TaSnInO$_6$ in P4$_2$nm, (100) face; ML-r²SCAN; valence band maximum below the vacuum level: 7.80 eV
RaB$_2$Te$_2$Se$_2$ in Pmc2$_1$, (121) face; ML-r2SCAN+rVV10; valence band maximum below the vacuum level: 4.98 eV
SnTlKTeS$_2$ in Pnma, (001) face; ML-r2SCAN+rVV10; valence band maximum below the vacuum level: 4.92 eV
RbSnH3 in R3m, (11-20) surface; ML-r2SCAN+rVV10; valence band maximum below the vacuum level: 4.29 eV
Pu9U2RhPbO26 in P-31c, (11-22) surface; ML-r2SCAN+U; valence band maximum below the vacuum level: 5.14 eV
AlAsS$_3$ in P2$_1$/c, (100) face; ML-r2SCAN+rVV10; valence band maximum below the vacuum level: 6.34 eV
Pb$_3$SSe$_2$ in P-3m1, (01-12) face; ML-r2SCAN+rVV10; valence band maximum below the vacuum level: 4.57 eV
Sn$_4$O$_9$P$_2$ in P2$_1$/c, (111) face; ML-r²SCAN; valence band maximum below the vacuum level: 5.72 eV